Estimates, from a fitted model

Table. ML-estimated energy gap [eV].
Rb2Gd4Ag4S9 is 2.25
Ba$_{1.812}$H$_{2.618}$Br$_{0.25}$Cl$_{0.75}$ is 3.17
Bi1 H3 is 2.29
GdLuO3 is 5.77
Sm4GaAsS9 (Aea2) is 2.35
Fe2 Gd1 H7 Ni1 is 1.91
Sr$_{0.1}$Ba$_{3.9}$Ti$_{12}$O$_{27}$ is 2.92
ZrCo$_{0.97}$Rh$_{0.03}$Sb is 0.90
Rh1 Sn1 Ta1 is 1.37
BaBi2(P2S7)2 is 1.96
Ga$_{1.25}$Bi$_{0.75}$O$_3$ is 2.70
Ag1 Er1 Fe1 Te3 is 0.51
Ag0.53Cr2.47PS4 is 1.19
As2 Fe1 Mn1 O8 is 2.04
C$_{0.3}$Pb$_{0.7}$HON is 3.16
Sn$_{0.03}$Ge$_{0.97}$Se is 1.13
Cu$_{1.8}$Ni$_{0.2}$O is 2.41
KSrAs is 1.02
Zr0.3O0.7 is 5.19
Al2CdGeTe6 is 1.22
Cl1 Cu6 S5 V1 is 1.37
Cs$_3$Sb$_{1.04}$Bi$_{0.96}$Cl$_9$ (P321) is 2.80
Sc$_{0.3}$Er$_{0.7}$CuS$_2$ (Pnma) is 2.10
SbH6NO4 is 4.34
LaBa3P3 is 0.99
Li$_{0.6}$Na$_{0.4}$AsSe$_2$ is 1.49
CeCd3N3 is 1.09
In$_{0.9}$Ga$_{0.3}$As$_{0.1}$Sb$_{0.7}$ is 0.24
As1 In2 Li1 Se2 is 1.58
Ba1 Br1 O2 Sb1 is 3.49
Na$_{0.1}$Ag$_{0.9}$GaO$_2$ is 2.91
W$_{0.99}$Pd$_{0.01}$S$_2$ is 2.02